Calculated results with some random noise added

crystal & case & method & remark & result \\
\hline
cubic BN & V_B defect immediately neighbouring the S-on-N substitution & approximate HSE06 & S_N–v_B(0) has rearranged away from the named sites & energy of the +1/0 transition above the valence band top 0.52 eV \\
α-Al2O3 & Y_Al-V_O pair & approximate HSE06 & - & transition level above valence band (+1/0) 4.19 eV \\